Q: What does ML-r2SCAN+U give for SrVPO6 (Ibam)?
A: The estimated bandgap energy is 2.18 eV.

Task: estimate the ML-r2SCAN+rVV10 with HSE06 band edges result for P4bm Ba2TiSi2O8(100) on P3221 SiO2(10-11), fit 2.
Answer: valence band discontinuity ΔEv (positive if higher in the film) 1.12 eV

Q: What does ML-r2SCAN+rVV10 give for the (1 0 1) surface of Tl2MnZr2Se6 (C2/m)?
A: The ionization potential (IP) is 4.96 eV.

Task: estimate the ML-r²SCAN result for ScRu2 (Fd-3m).
Answer: intraband plasma frequency 4.24 eV

Task: estimate the ML-r²SCAN result for amorphous zinc indium tin oxide (In/(Zn+In+Sn) = 0.31, Sn/(Zn+In+Sn) = 0.14) (remark: a learned potential made the glass).
Answer: zero-frequency dielectric constant 14.7

Q: What does ML-r2SCAN+rVV10 give for In5As3S3 (P3m1)?
A: The estimated bandgap energy is 0.58 eV.

Task: estimate the ML model of the study of adsorption in HSE06 (starting from r2SCAN's structures) result for the (0 0 1) surface of Ca4Sn2N (P4/mnc).
Answer: oxygen adsorption energy calculated with the HSE06 hybrid functional -0.78 eV

Q: What does ML-r2SCAN, quasi-harmonic to first order give for YSc2Al2 (P4/mbm)?
A: The mean linear thermal expansion coefficient at 300 K from r2SCAN is 10.7 ppm/°C.

Q: What does ML-RPBE give for the (1 1 1) surface of Mn3Cu3P2 (Pmm2)?
A: The DFT-RPBE adsorption energy E_ads of S is -1.43 eV.

Q: What does ML-r²SCAN give for RuAu3Be16Al4 (P3m1)?
A: The electron-phonon resistivity at 300 K is 18.1 uOhm cm.

Q: What does ML-HSE06 on a learned potential's paths give for Ba vacancy diffusion in BaKSi4O10 (P4/ncc) (ion charge: 2, path: the easiest)?
A: The E_mig is 1.95 eV.

Task: estimate the ML-r2SCAN+rVV10 result for amorphous Nb62Ta17Ti10Ga11 oxide (remark: a learned potential made the glass).
Answer: Young's modulus (Y) 75 GPa